ML-DFT (r2SCAN) predicts that crystalline Ag3Au on amorphous ZrO2 with 7 O/nm² between them (remark: a learned potential made the glass; this method failed a lab check) has an effective work function of 6.15 eV.
ML-DFT (r2SCAN) predicts that a-HfO2 with a crystalline CrNb metal gate, with 2 O/nm² at the interface (remark: a learned potential made the glass; this method failed a lab check) has an effective work function of 3.84 eV.